Estimated by a model fitted to DFT

| crystal | symmetry | system | method | result |
|---|---|---|---|---|
| InGaZnO4 | P2/m | Ba on Ga's site next to a vacancy of Zn, an ordered alloy | ML-predicted HSE06 | binding energy of the complex for neutral pair from neutral constituents (energy released on pairing) 2.11 eV |
| wurtzite AlN | P63mc | Nb on Al's site next to interstitial Cr | estimated HSE06 | binding energy of the complex for neutral pair from neutral constituents (energy released on pairing) 1.36 eV |
| alpha-quartz germania | P3₁21, No. 152 | Be_Ge-Ga_Ge | estimated HSE06 | binding energy of the complex for (Be_Ge–Ga_Ge)′′ formed from Be_Ge′ + Ga_Ge′ (energy released on pairing) -0.26 eV |
| cubic scandia | - | In_Sc-Hᵢ | ML-estimated HSE06 | binding energy of the complex for (In_Sc–Hᵢ)′ formed from In_Sc× + Hᵢ′ (energy released on pairing) 0.11 eV |
| HfO2 | Pca21 | P on Hf's site next to W on Hf's site | ML-HSE06 | binding energy of the complex for (P_Hf–W_Hf)′′′′ formed from P_Hf′′′ + W_Hf′ (energy released on pairing) 0.24 eV |
| wurtzite gallium(III) nitride | - | Mn_Ga-Mn_Ga | ML-HSE06 | binding energy of the complex for neutral pair from neutral constituents (energy released on pairing) 0.56 eV |
| 4H-SiC | P63mc | Au on Si's site next to F on C's site | ML-estimated HSE06 | binding energy of the complex for (Au_Si–F_C)′′ formed from Au_Si′′′ + F_C• (energy released on pairing) 3.44 eV |
| tetragonal rutile stannic oxide | - | Sb_Sn-Crᵢ | estimated HSE06 | binding energy of the complex for neutral pair from neutral constituents (energy released on pairing) 0.15 eV |
| monoclinic gallium(III) oxide | - | In_Ga-Mo_Ga | ML-predicted HSE06 | binding energy of the complex for (In_Ga–Mo_Ga)× formed from In_Ga× + Mo_Ga× (energy released on pairing) 0 eV |
| zincblende zinc sulphide | - | Mo_Zn-Hᵢ | estimated HSE06 | binding energy of the complex for (Mo_Zn–Hᵢ)••• formed from Mo_Zn•• + Hᵢ• (energy released on pairing) -0.89 eV |
| diamond-cubic germanium | - | B_Ge-Zn_Ge | ML-predicted HSE06 | binding energy of the complex for (B_Ge–Zn_Ge)′′′ formed from B_Ge′ + Zn_Ge′′ (energy released on pairing) -0.6 eV |
| tetragonal STO | I4/mcm, No. 140 | Al_Sr-Crᵢ | ML-estimated HSE06 | binding energy of the complex for (Al_Sr–Crᵢ)• formed from Al_Sr• + Crᵢ× (energy released on pairing) 0.72 eV |
| bixbyite indium(III) oxide | Ia3̄, No. 206 | Ca_In-Nᵢ | ML-HSE06 | binding energy of the complex for (Ca_In–Nᵢ)•• formed from Ca_In× + Nᵢ•• (energy released on pairing) 1.63 eV |
| zincblende Si₀.₅Ge₀.₅ | - | In_Si-Fᵢ, an ordered alloy | ML-HSE06 | binding energy of the complex for EF at the VBM (energy released on pairing) 0.42 eV |
| α-quartz SiO2 | P3221 | Li on Si's site next to S on O's site | estimated HSE06 | binding energy of the complex for (Li_Si–S_O)′ formed from Li_Si′ + S_O× (energy released on pairing) 4.26 eV |
| cubic yttria | Ia3̄, No. 206 | Hf_Y-Beᵢ | ML-estimated HSE06 | binding energy of the complex for neutral pair from neutral constituents (energy released on pairing) 0.35 eV |
| A-type lanthana | - | As_La-N_O | surrogate HSE06 | binding energy of the complex for (As_La–N_O)••••• formed from As_La•• + N_O••• (energy released on pairing) 0.99 eV |
| zinc-blende GaAs | F-43m | Al on Ga's site next to Y on Ga's site | estimated HSE06 | binding energy of the complex for neutral pair from neutral constituents (energy released on pairing) 0.01 eV |
| alpha-aluminum oxide | - | Br_O-La_Al | ML-estimated HSE06 | binding energy of the complex for (Br_O–La_Al)•• formed from Br_O• + La_Al• (energy released on pairing) 0.55 eV |
| monoclinic zirconium dioxide | P2₁/c, No. 14 | B_Zr-Cl_O | ML-predicted HSE06 | binding energy of the complex for (B_Zr–Cl_O)′′ formed from B_Zr′′ + Cl_O× (energy released on pairing) 2.09 eV |
| calcium fluoride (CaF₂) | Fm3̄m, No. 225 | N_F-Kᵢ | estimated HSE06 | binding energy of the complex for (N_F–Kᵢ)′ formed from N_F′′ + Kᵢ• (energy released on pairing) 1.54 eV |
| wurtzite beryllia | P6₃mc, No. 186 | Br_O-Hf_Be | ML-HSE06 | binding energy of the complex for EF at midgap (energy released on pairing) -1.31 eV |
| hafnon (hafnium orthosilicate) | - | C_O-Mn_Si | estimated HSE06 | binding energy of the complex for neutral pair from neutral constituents (energy released on pairing) 2.74 eV |
| rhombohedral perovskite LAO | - | Re_La-Nᵢ | ML-estimated HSE06 | binding energy of the complex for (Re_La–Nᵢ)•••••• formed from Re_La•••• + Nᵢ•• (energy released on pairing) -0.62 eV |